Wherever a method is named below, the value is a machine-learned estimate of what it would give, not a calculation or measurement. Some random noise has been added.

With the surrogate HSE06 functional, the Eb (neutral defects, positive = bound) for a substitutional calcium dopant neighboring a substitutional bismuth dopant in diamond-cubic germanium (Fd-3m, no. 227) works out to 1.5 eV.
According to surrogate HSE06, the pair binding energy for neutral defects (energy cost of separating the pair) for the Cu_Ge-C_Ge complex in diamond-cubic germanium equals 0.5 eV.
The predicted binding energy (positive if they attract) (between neutral defects) for the Ni-Fe pair (Ni(Si)–Fe(i)) in zinc blende Si0.5Ge0.5 (long-range-ordered alloy), using surrogate HSE06, is 1.88 eV.
In surrogate HSE06, the interstitial trapping energy associated with the S_i defect attached to a single Mg3V defect in diamond-cubic Ge (remark: all defects neutral) is 4.9 eV.
